Estimated by a model fitted to DFT

crystal	symmetry	system	theory	remark	(3+/2+) CTL above the VBM [eV]
monoclinic HfO2	P2_1/c, No. 14	N atom occupying an O lattice site neighboring a Lu atom occupying a Hf lattice site	estimated hybrid DFT (HSE06)	shallow levels aren't counted	1.52
4H-SiC	P63mc	Ta on C's site next to interstitial Cr	ML-estimated hybrid DFT (HSE06)	shallow levels aren't counted	0.59